Li3Co3Ti6O16 (P21) / ML-r2SCAN+U (remark: without LO-TO splitting) / highest-frequency Γ mode without LO–TO splitting: 750 cm^-1
BiCF7 (P21/c) / ML-r²SCAN (remark: without LO-TO splitting) / highest-frequency Γ mode without LO–TO splitting: 1265 cm^-1
Mn3GeO7 (C2221) / ML-r²SCAN (remark: without LO-TO splitting) / highest-frequency Γ mode without LO–TO splitting: 787 cm^-1
Na3AgTeF8 (Cmmm) / ML-r²SCAN (remark: without LO-TO splitting) / highest-frequency Γ mode without LO–TO splitting: 492 cm^-1